Estimated by a model fitted to DFT

When the Al_W-Cl_i pair in bulk 2H-WS2 is calculated with surrogate HSE06, the neutral complex dissociation energy is 2.21 eV. We ran ML-predicted HSE06 on Mo on In's site next to Sn on In's site in zinc-blende InP and found that its binding energy (positive if they attract) (Mo_In(0) + Sn_In(+1) → Mo_In–Sn_In(+1)) is 0.03 eV. We ran ML-predicted HSE06 on a complex of a Mo_La substitution and zinc replacing a lanthanum atom in rhombohedral LaAlO3 (R-3c) (remark: shallow levels aren't counted) and found that its ε(-3/-4) above the valence band maximum is 5.14 eV. We ran ML-predicted HSE06 on the nearest-neighbour configuration of the C-on-O substitution and a single Sn atom replacing Ge in quartz-type GeO2 and found that its binding energy (positive if they attract) (C_O(+3) + Sn_Ge(0) → C_O–Sn_Ge(+3)) is 1.3 eV. When He_int in charge state 0 in ZnTe (F-43m) (zinc-blende) is calculated with estimated HSE06, the activation energy for migration is 0.63 eV. We ran ML-HSE06 on interstitial gallium beside hafnium in place of one indium atom in crystalline InGaZnO4, with Ga and Zn ordered in rows and found that its binding energy (positive if they attract) (Fermi level at the valence band's top) is -0.76 eV. We ran ML-HSE06 on a nearest-neighbor pair of a Mn_i interstitial and indium at a boron site in bulk hexagonal BN and found that its pair binding energy at total charge +2 is 0.72 eV. When Be in interstitial configuration in charge state +2 in Sc2O3 (bixbyite) is calculated with ML-predicted r2SCAN, the migration energy is 1.66 eV. When F on the As site next to substitutional K on the Ga sublattice in zinc-blende GaAs is calculated with ML-HSE06, the binding energy, neutral complex from neutral partners is 3.42 eV. When Fe interstitial [+3] in Cu2O (cuprite) is calculated with ML-estimated HSE06, the migration energy is 0.57 eV. We ran ML-predicted HSE06 on the Ag_Ti substitutional defect as a nearest neighbour of a single S atom replacing O in anatase (TiO2) and found that its binding energy (positive if they attract) (Ag_Ti(-3) + S_O(+6) → Ag_Ti–S_O(+3)) is 2.98 eV. We ran surrogate r2SCAN on Sn_Zn + V_Zn complex in charge state 0 in ZnS (zinc-blende) and found that its diffusion barrier is 1.65 eV.